Estimated by a model fitted to DFT

cubic rubidium sulfide (110) covered by cubic silver(110) was studied in ML-predicted r2SCAN+rVV10 (remark: this method failed a lab check: work of separation), where its ideal work of separation (W_sep) equals 0.63 J/m^2.
Within ML-predicted r2SCAN+rVV10, tetragonal BaNb4O6(100) covered by tetragonal yttrium disilicide (001) is found to have an ideal work of separation (W_sep) of 2.16 J/m^2.
Within ML-predicted r2SCAN+rVV10, tetragonal CaGeN2(110) covered by hexagonal gallium nitride (10-10) is found to have an ideal work of separation (W_sep) of 1.73 J/m^2.
I4/mcm Mo5Ge3(110) on Aea2 Si2CN4(100) was studied in ML-predicted r2SCAN+rVV10 (remark: this method failed a lab check: work of separation), where its ideal work of separation (W_sep) equals 2.26 J/m^2.
Within ML-predicted r2SCAN+rVV10, trigonal neodymium oxysulfide (0001) covered by trigonal Zr5Te6(10-10) (remark: this method failed a lab check: work of separation) is found to have an ideal work of separation (W_sep) of 0.82 J/m^2.
P-6m2 WC(11-20) on R-3m RbTmS2(10-14) was studied in ML-predicted r2SCAN+rVV10 (remark: this method failed a lab check: work of separation), where its ideal work of separation (W_sep) equals 1.56 J/m^2.
cubic trimolybdenum silicide (111) covered by hexagonal samarium(0001) was studied in ML-predicted r2SCAN+rVV10, where its ideal work of separation (W_sep) equals 3.7 J/m^2.
Within ML-predicted r2SCAN+rVV10, orthorhombic scandium digermanide (010) covered by cubic SrMg(100) is found to have an ideal work of separation (W_sep) of 2.17 J/m^2.
tetragonal magnesium germanium phosphide (110) covered by cubic SiGe(110) was studied in ML-predicted r2SCAN+rVV10, where its ideal work of separation (W_sep) equals 2.33 J/m^2.
trigonal Ti3O(0001) covered by trigonal zirconium ditelluride (0001) was studied in ML-predicted r2SCAN+rVV10, where its ideal work of separation (W_sep) equals 2.02 J/m^2.
the gold(111)/Zr-terminated orthorhombic perovskite-type strontium zirconate (010) interface was studied in ML-predicted r2SCAN+rVV10 (remark: this method failed a lab check: a work of adhesion's change between two substrates), where its separation work equals 0.96 J/m^2.
tetragonal NbPd3(001) covered by cubic copper(111) was studied in ML-predicted r2SCAN+rVV10, where its ideal work of separation (W_sep) equals 3.84 J/m^2.
Within ML-predicted r2SCAN+rVV10, CuZn(110) on YVO4(100) (zircon structure) (remark: this method failed a lab check: a work of adhesion's change between two substrates) is found to have a separation work of 0.57 J/m^2.
cubic mercuric fluoride (110) covered by cubic HfIr3(111) was studied in ML-predicted r2SCAN+rVV10 (remark: this method failed a lab check: work of separation), where its ideal work of separation (W_sep) equals 2.85 J/m^2.
Within ML-predicted r2SCAN+rVV10, I4/mmm Y2BiO2(001) on I41md TaP(103) is found to have an ideal work of separation (W_sep) of 2.56 J/m^2.
orthorhombic YCuS2(101) covered by tetragonal tin monoxide (001) was studied in ML-predicted r2SCAN+rVV10, where its ideal work of separation (W_sep) equals 0.53 J/m^2.